ML-r2SCAN+rVV10 gives the (100) facet of monoclinic InSbTe [C2/m] (from the bulk band edges) an ionization energy of 4.88 eV.